About these data: all values are estimated by a machine-learned model of the named method and are neither calculated nor measured. Some random noise has been added.

System: SiGe, ordered as zinc blende (the real alloy is random) containing Cr at a site normally held by Ge and vanadium occupying one Si site as nearest neighbours (remark: all defects neutral); functional: ML-predicted HSE06; defect-defect binding energy: 2.62 eV.
Checked the ML-predicted r2SCAN+rVV10 work of separation for a layer of Co(0001) on a substrate of Ta-ended tungsten carbide-type TaN(10-11) with O impurities at 6.4e14 cm⁻² sandwiched between them (remark: this method has passed no lab check, and failed one on pairs that react) and got about 1.9 J/m².
In the case of CuPd(110) in contact with anti-anatase-type Mo2N(001) across an interface containing 5.5e14 P atoms per square centimetre (remark: this method has passed no lab check, and failed one on pairs that react), the work of separation (relaxed, with the impurity staying on whichever surface gives the lower energy) from ML-predicted r2SCAN+rVV10 is 2.8 J/m².
Our ML-predicted r2SCAN estimate of the segregation energy (negative when the best interface site is more stable than a site inside the semiconductor) for substitutional In on the Ge site at the Ge(110) face beneath a layer of TaSi2 (remark: an idealized interface) is -0.9 eV.
For a layer of Pd(001) on a substrate of ZnO(10-10) (wurtzite structure) with 1.2e15 atoms/cm² of N sandwiched between them (remark: this method failed a lab check: a work of adhesion's change between two substrates), ML-predicted r2SCAN+rVV10 gives the work of separation (relaxed, with the impurity staying on whichever surface gives the lower energy) as about 0.6 J/m².
Note that the ML-predicted HSE06 neutral-state binding energy for the Te monovacancy with one C atom in place of a host Te atom as its nearest neighbour in ZnTe (F-43m) is 2.2 eV.
Result for the first-neighbour pair formed by an extra Hf atom between lattice sites and the Zr-on-Ga substitution in zinc-blende GaAs, ML-predicted HSE06 level, pair dissociation energy (energy needed to split the neutral pair into isolated neutral defects): 1.1 eV.
ML-predicted HSE06 pairing energy (isolated neutral defects minus neutral pair, positive if bound) for a single Nb atom replacing Ge directly beside the Hf-on-Ge substitution in Ge (Fd-3m): about 1.8 eV.
The ML-predicted HSE06 number for the pair dissociation energy (energy needed to split the neutral pair into isolated neutral defects) of SiGe, ordered as zinc blende (the real alloy is random) containing one Ga atom in place of a host Si atom and an extra Cu atom between lattice sites as nearest neighbours is 1.1 eV.
Within ML-predicted r2SCAN, the segregation energy (final minus initial energy as the dopant leaves the semiconductor interior for the best interface site) for In at a site normally held by Si at the buried interface of IrSn2-covered Si(110) (remark: an idealized interface) comes to -1.96 eV.
The interfacial segregation energy that ML-predicted r2SCAN assigns to Na at an interstitial site at the boundary between Si(110) and a film of YB12 (relaxed from COD 2310102) (remark: an idealized interface) is -1.2 eV.
Checked the ML-predicted HSE06 pair stabilization energy (energy saved by combining two neutral defects into a neutral complex) for the nearest-neighbour pair of one C atom in place of a host O atom and the Br_O substitutional defect in tetragonal SrTiO3 and got 2.2 eV.
We consider Sn occupying one Si site at an interface site in the TiAl3/Si(001) stack (remark: an idealized interface), for which the ML-predicted r2SCAN segregation energy (minimum dopant energy over interface sites minus its energy within the semiconductor) is -0.3 eV.
